formula & space group & functional & result \\
\hline
tetragonal Ga$_{2}$SiS & I-42d & ML-r²SCANh & clamped-ion dielectric permittivity ε(∞) 9 \\
orthorhombic Lu$_{2}$TiO$_{5}$ & Pnma & ML-HSE06 & clamped-ion dielectric permittivity ε(∞) 4.0 \\
triclinic LiAlSi$_{3}$O$_{8}$ & P-1 & ML-r2SCAN & clamped-ion dielectric permittivity ε(∞) 2.3 \\
monoclinic C$_{10}$H$_{22}$N$_{2}$O$_{4}$Zn & C2/c & ML-HSE06 & clamped-ion dielectric permittivity ε(∞) 2.4 \\
orthorhombic Sr$_{2}$IrWO$_{8}$ & I2$_{1}$2$_{1}$2$_{1}$ & ML-r2SCAN & high-frequency dielectric constant ε$_{∞}$ (r2SCAN) 5.5 \\
Ca5V3O12Cl & P63/m & ML-r²SCAN0 & clamped-ion dielectric permittivity ε(∞) 3.1 \\
Bi2ZnS4 & Fd-3m & ML-HSE06 & clamped-ion dielectric permittivity ε(∞) 9 \\
HNdHfO4 & P4/nmm & ML-HSE06 & clamped-ion dielectric permittivity ε(∞) 3.8 \\
orthorhombic Te$_{2}$As$_{3}$SBr$_{3}$O$_{12}$ & Pnma & ML-HSE06 & clamped-ion dielectric permittivity ε(∞) 3.7 \\
orthorhombic Cs$_{2}$FeCrS$_{4}$ & Fddd & ML-r2SCAN & high-frequency dielectric constant ε$_{∞}$ (r2SCAN) 5.1 \\
tetragonal NaMgP & I4/mmm & ML-r²SCAN and HSE06 & clamped-ion dielectric permittivity ε(∞) 6.0 \\
triclinic PtAu$_{2}$F$_{8}$ & P-1 & ML-r2SCAN & high-frequency dielectric constant ε$_{∞}$ (r2SCAN) 5.5 \\
orthorhombic CNBr & Pca2$_{1}$ & ML-r2SCAN & clamped-ion dielectric permittivity ε(∞) 2.9 \\
monoclinic LaInS$_{3}$ & P2$_{1}$/m & ML-r2SCAN & clamped-ion dielectric permittivity ε(∞) 6.5 \\
orthorhombic Fe$_{2}$Te$_{2}$AsP$_{3}$O$_{16}$ & Pnma & ML-HSE06 & clamped-ion dielectric permittivity ε(∞) 3.4 \\
orthorhombic KThMg$_{3}$PSe$_{4}$ & Pbam & ML-r2SCAN & high-frequency dielectric constant ε$_{∞}$ (r2SCAN) 5.5 \\